CaYAu2Ge2 [P-3m1] was studied in ML-DFT (r2SCAN), where its intensity reflection coefficient at 550 nm equals 55.9 %.